To the reader: each result here is what a machine-learned model estimates the named functional would give, not a calculation or measurement. Some random noise has been added.

For reference, the ML-estimated HSE06 defect binding energy (pair and separate parts all uncharged, positive means bound) for the nearest-neighbour configuration of one Li atom in place of a host Ga atom and a vacant Ga site in zinc-blende GaSb is 0.55 eV.
The ML-estimated HSE06 value of the association energy (energy released on pairing, with all species neutral) for the W interstitial in the first coordination shell of the C-on-P substitution in zinc-blende InP is about 1.94 eV.
ML-estimated HSE06 puts the pairing energy (isolated neutral defects minus neutral pair, positive if bound) for the first-neighbour pair formed by Ti on the Te sublattice and the Li adatom in monolayer MoTe2 at about 1.4 eV.
We report the ML-estimated HSE06 neutral-pair binding energy (positive when the pair is more stable than its separate neutral parts) for Ni substituting for B and substitutional Nb on the B site in adjacent positions in the zinc-blende BAs lattice as 1.60 eV.
ML-estimated HSE06 | a complex of Ca substituting for Sn and W on the Sn sublattice at nearest-neighbour separation in SnO2 | binding energy (separated minus paired, all defects neutral) | 2.4 eV
The ML-estimated HSE06 value of the defect-pair binding energy (all species neutral, positive for attraction) for the 1NN complex of a single Cr interstitial with an interstitial Hf atom in wurtzite GaN is 2.0 eV.
In the ML-estimated HSE06 description of interstitial Ti paired with the O monovacancy at nearest-neighbour distance in Y2O3, the defect binding energy (pair and separate parts all uncharged, positive means bound) is 1.4 eV.
Using ML-estimated HSE06, we find that the association energy (energy released on pairing, with all species neutral) for a complex of a single Pt atom replacing C and an interstitial B atom at nearest-neighbour separation in C is about 4.3 eV.
If you need the pair stabilization energy (energy saved by combining two neutral defects into a neutral complex) for the nearest-neighbour pair of one Br atom in place of a host F atom and Al at a site normally held by Ca in CaF2 (Fm-3m), ML-estimated HSE06 gives 1.22 eV.
In the ML-estimated HSE06 description of the Li_Mg substitutional defect and an interstitial B atom on neighbouring sites in MgO (Fm-3m), the pair stabilization energy (energy saved by combining two neutral defects into a neutral complex) is 4.36 eV.
We consider O occupying one S site and the Cl_S substitutional defect side by side in monolayer MoS2 (remark: all defects neutral), for which the ML-estimated HSE06 binding energy is 0.9 eV.
ML-estimated HSE06 | the Sc_i defect adjacent to H on the Se sublattice in zinc-blende ZnSe | binding energy (separated minus paired, all defects neutral) | 2.0 eV
With ML-estimated HSE06, the pair binding energy (neutral charge states, negative if unbound) for a complex of interstitial Mn and an extra Al atom between lattice sites at nearest-neighbour separation in zinc-blende GaSb is about 1.9 eV.
The ML-estimated HSE06 prediction for the pair binding energy (energy of the isolated neutral defects minus that of the neutral pair) of substitutional P on the As site directly beside the Sn_In substitutional defect in InGaAs2 (P-4m2) is about 0.25 eV.
The ML-estimated HSE06 binding energy (drop in energy from two distant neutral defects to one neutral pair) for Ca substituting for Ti directly beside a single N atom replacing O in SrTiO3 is 0.1 eV.
Result for the Zn_i defect and interstitial Co on neighbouring sites in fluorite CaF2, ML-estimated HSE06 level, pair dissociation energy (energy needed to split the neutral pair into isolated neutral defects): -0.13 eV.
In ML-estimated HSE06, the neutral-pair binding energy associated with the Al interstitial as a nearest neighbour of Sr at a site normally held by Al in θ-Al2O3 is 6.50 eV.
